compound  space group  theory  predicted minimum vertical gap between the valence and conduction bands [eV]
Sr2Ta2O7  Imma  ML-HSEsol  4.79